At the ML-r2SCAN level, CaCu2V5Zn5 (No. 160) shows a reflectance (650 nm) of 57 %.
At the ML-r2SCAN level, Cr6IrSi (No. 200) shows an interband ε2 (2 eV) of 32.